Surrogate-model predictions

β-gallium(III) oxide, pair made of a Re atom occupying a Ga lattice site and a Zn atom occupying a Ga lattice site by ML-predicted HSE06 hybrid DFT → binding energy (positive if they attract) (Fermi level at the host's own trapped hole's level) 0.38 eV
α-quartz silicon dioxide (space group P3221), pair made of F in an interstitial position and Na in an interstitial position by estimated HSE06 hybrid DFT (remark: shallow levels aren't counted) → transition level above valence band (+1/0) 0.89 eV
4H-silicon carbide, pair made of an Al atom occupying a Si lattice site and a Pt atom occupying a C lattice site by estimated HSE06 hybrid DFT (remark: shallow levels aren't counted) → transition level above valence band (0/-1) 2.13 eV
aluminum arsenide (AlAs) (space group F-43m), diffusion of interstitial Ta, zinc-blende, q=+2 by ML-HSE06 hybrid DFT → migration barrier 2.06 eV
rutile GeO2 (space group P42/mnm), Ba on Ge's site next to N on O's site by ML-estimated HSE06 hybrid DFT (remark: shallow levels aren't counted) → transition level above valence band (+4/+3) 0.44 eV
h-boron nitride, pair made of a Ba atom occupying a B lattice site and Fe in an interstitial position by ML-estimated HSE06 hybrid DFT (remark: shallow levels aren't counted) → transition level above valence band (+1/0) 2.51 eV
monoclinic HfO2 (space group P21/c), Ca on Hf's site next to P on O's site by ML-predicted HSE06 hybrid DFT → binding energy (positive if they attract) (between neutral defects) 4.13 eV
cubic zinc sulphide, pair made of a Be atom occupying a Zn lattice site and a native Zn interstitial by ML-estimated HSE06 hybrid DFT → binding energy (positive if they attract) (between neutral defects) 0.7 eV
IGZO (InGaZnO4) (space group P2/m), pair made of a Ge atom occupying a Zn lattice site and a Re atom occupying an In lattice site, chemically ordered alloy by estimated HSE06 hybrid DFT → binding energy (positive if they attract) (between neutral defects) 0.02 eV
C (space group Fd-3m), Ga on C's site next to Ge on C's site by ML-estimated HSE06 hybrid DFT (remark: shallow levels aren't counted) → transition level above valence band (+1/0) 2.21 eV
Al2O3 (space group C2/m), Co migration by the interstitial mechanism, θ-phase, charge +2 by ML-predicted r2SCAN meta-GGA → migration barrier 0.46 eV
2H-molybdenum disulphide (space group P63/mmc), pair made of a P atom occupying a S lattice site and N in an interstitial position by ML-HSE06 hybrid DFT → binding energy (positive if they attract) (P_S(-1) + N_i(+1) → P_S–N_i(0)) 1.36 eV
α-stannous oxide (space group P4/nmm), pair made of a Si atom occupying an O lattice site and a Zn atom occupying a Sn lattice site by ML-predicted HSE06 hybrid DFT → binding energy (positive if they attract) (Si_O(+4) + Zn_Sn(0) → Si_O–Zn_Sn(+4)) 2.77 eV
zinc-blende SiGe (space group F-43m), pair made of a Zn atom occupying a Si lattice site and Mn in an interstitial position, chemically ordered alloy by ML-HSE06 hybrid DFT (remark: shallow levels aren't counted) → transition level above valence band (+1/0) 0.24 eV
zinc-blende InP (space group F-43m), Nb on In's site next to a vacancy of In by ML-HSE06 hybrid DFT (remark: shallow levels aren't counted) → transition level above valence band (0/-1) 0.65 eV
2H-tungsten diselenide (space group P63/mmc), pair made of an Al atom occupying a W lattice site and Ni in an interstitial position by surrogate HSE06 hybrid DFT → binding energy (positive if they attract) (Al_W(-1) + Ni_i(+1) → Al_W–Ni_i(0)) 0.81 eV